# A fitted model's guesses for materials that may not exist (not simulated directly)

| Formula | Symmetry | Case | Theory | Remark | Result |
|---|---|---|---|---|---|
| Y₁₁Mg₉Pt₄ | #72 | - | ML-r2SCAN, quasi-harmonic to first order | - | mean linear thermal expansion at 300 K by r2SCAN 13 10⁻⁶/K |
| amorphous Ge₃₅S₆Se₅₇Te₂ | - | - | ML-r2SCAN+rVV10 | a learned potential made the glass | density 4.1 g/cm³ |
| WOBr₄ | #79 | O_{Br} defect | ML-r2SCAN+rVV10 with HSE06 band edges | further charges may be stable | transition level above valence band (0/-1) 0.9 eV |
| BaNbSbO₆ | #163 | Ti_{Nb} defect | ML-r2SCAN with HSE06 band edges | further charges may be stable | transition level above valence band (0/-1) 1.5 eV |
| DyNb₆FeO₁₈ | #58 | - | ML-r²SCAN | - | shear modulus 75 GPa |
| La₄PoTe₂PtRh | #156 | - | ML-r²SCAN | - | bulk modulus 61 GPa |
| CaCe₂O₅ | #62 | (0 3 1) facet | ML-r²SCAN | - | surface energy 0.8 J/m2 |
| SnBr₂ homobilayer | - | - | ML-r2SCAN+rVV10 | this method failed a lab check | work of separation 0.21 J/m² |
| BaInGaTe4 | I-4 | - | ML-HSE | - | predicted band gap 1.7 eV |
| amorphous Al87Ca13 oxide | - | - | ML-r2SCAN with HSE06's shift | a learned potential made the glass; this method failed a lab check | predicted Tauc gap 5.5 eV |
| Li₃LuBi₂Te₆ | #164 | (10-11) facet | ML-r²SCAN | - | ionization energy 5.0 eV |
| amorphous Sb₂₃Se₂₀Te₅₇ | - | - | an ML model of a learned potential | - | density 5.8 g/cm³ |
| amorphous Hf₀.₅₇La₀.₂₄Al₀.₁Zr₀.₀₉OxNy (N/(N+O) = 0.06) | - | - | ML-r²SCAN | a learned potential made the glass | static dielectric constant 21 |
| Na2CdSiTe2S2 | C2 | - | ML-r²SCAN | - | mean lattice thermal conductivity with one isotope of each element at 300 K by the Boltzmann equation in r2SCAN 0.6 W/(m K) |
| V3CAu3 | P21/m | - | ML-HSE | - | predicted band gap 0.0 eV |
| monolayer GeS on PtTe2 | - | - | ML-r2SCAN+rVV10 | - | unrelaxed work of separation 0.3 J/m² |